Rough figures, taken from calculations and perturbed at random

* 4H-SiC, Si at a site normally held by C with one O atom in place of a host C atom as its nearest neighbour: approximate HSE06 binding energy (positive if they attract) (O_C(+2) + Si_C(0) → O_C–Si_C(+2)) 0.57 eV
* monoclinic HfO2 in P21/c, C at a site normally held by O and Si on the Hf sublattice on neighbouring sites: approximate HSE06 neutral-state association energy 2.68 eV
* HfZrO4 in Pc, substitutional N on the O sublattice next to a vacancy on the O site, an ordered alloy: approximate HSE06 (remark: a level of N_O–v_O may be missing) binding energy of the pair in charge state +1 0.15 eV